Estimated by a model fitted to DFT

Crystal, Theory, Remark, Work of separation [J/m2]
cubic Pd(111) on trigonal GeO2(10-10), ML-predicted r2SCAN+rVV10, this method failed a lab check: work of separation, 2.5
Pnma Cr3C2(001) on P63/mmc La(0001), ML-predicted r2SCAN+rVV10, -, 3.06
cubic LaZn(111) on hexagonal TaB2(0001), ML-predicted r2SCAN+rVV10, -, 3.5
P212121 BaGeO3(001) on I4/mmm Na2HgO2(001), ML-predicted r2SCAN+rVV10, -, 0.48
monoclinic Lu2Si2O7(110) on rhombohedral RbLaO2(0001), ML-predicted r2SCAN+rVV10, -, 0.27
cubic Cu(100) on orthorhombic ThSe2(100), ML-predicted r2SCAN+rVV10, this method failed a lab check: work of separation, 1.08
tetragonal TaAs(001) on orthorhombic PtGe(001), ML-predicted r2SCAN+rVV10, -, 3.55
cubic BeS(110) on cubic Xe(110), ML-predicted r2SCAN+rVV10, -, 0.14
hexagonal Pm(0001) on cubic CdTe(111)B, ML-predicted r2SCAN+rVV10, this method failed a lab check: work of separation, 1.9
cubic SrTl(100) on monoclinic Al2O3(100), ML-predicted r2SCAN+rVV10, this method failed a lab check: work of separation, 0.6
tetragonal Sr2Nb5O9(001) on monoclinic Ni5Ge3(100), ML-predicted r2SCAN+rVV10, -, 1.71
tetragonal NbIr(101) on rhombohedral GaF3(0001), ML-predicted r2SCAN+rVV10, this method failed a lab check: work of separation, 2.18
hexagonal YCu5(10-10) on tetragonal Th2N2Te(102), ML-predicted r2SCAN+rVV10, this method failed a lab check: work of separation, 1.37
tetragonal MnIr(101) on cubic SiC2N4(111), ML-predicted r2SCAN+rVV10, this method failed a lab check: work of separation, 1.47
P63/mmc Er(10-10) on Pnma ZrPtGe(001), ML-predicted r2SCAN+rVV10, -, 3.55
hexagonal Co(10-10) on tetragonal In(101), ML-predicted r2SCAN+rVV10, -, 2.52
hexagonal NiSb(10-10) on hexagonal Nb3Te4(10-10), ML-predicted r2SCAN+rVV10, -, 1.02
monoclinic CoGe(001) on orthorhombic AlGaN2(010) [wurtzite (10-10)], ML-predicted r2SCAN+rVV10, this method failed a lab check: work of separation, 2.21
Pd(111) bonded to NbB(111) (CrB type), ML-predicted r2SCAN+rVV10, "this method has passed no lab check, and failed one on pairs that react", 4.5
orthorhombic ScAlO3(001) on cubic FeSi(100), ML-predicted r2SCAN+rVV10, -, 1.74
I4/mmm TiAl3(001) on P-1 Nb2Se9(001), ML-predicted r2SCAN+rVV10, this method failed a lab check: work of separation, 2.07
tetragonal Nb3B2(111) on tetragonal Ta2Ni(110), ML-predicted r2SCAN+rVV10, -, 5.13
rhombohedral Pd20Te7(11-20) on rhombohedral ZnPtF6(01-12), ML-predicted r2SCAN+rVV10, this method failed a lab check: work of separation, 0.77
tetragonal Cu2CdSiTe4(110) on tetragonal GeO2(100), ML-predicted r2SCAN+rVV10, -, 0.42
hexagonal SrAg5(0001) on cubic LaPd3(111), ML-predicted r2SCAN+rVV10, -, 2.24
orthorhombic Ir2Si(100) on cubic Rb2Te(110), ML-predicted r2SCAN+rVV10, this method failed a lab check: work of separation, 0.99
Y(0001) bonded to SiO2(001) (α-cristobalite structure), ML-predicted r2SCAN+rVV10, this method failed a lab check: a work of adhesion's change between two substrates, 3.22
tetragonal TiSb2(110) on hexagonal MgTe(10-10), ML-predicted r2SCAN+rVV10, this method failed a lab check: work of separation, 0.66
orthorhombic SrNbO3(010) on cubic Cu3NbSe4(110), ML-predicted r2SCAN+rVV10, this method failed a lab check: work of separation, 0.95
P42/nmc HfO2(101) on P-3m1 ZrS2(0001), ML-predicted r2SCAN+rVV10, -, 0.49
tetragonal PbF4(001) on tetragonal SrTiN2(001), ML-predicted r2SCAN+rVV10, -, 2.53
cubic Si(100) on cubic CaS(100), ML-predicted r2SCAN+rVV10, -, 1.1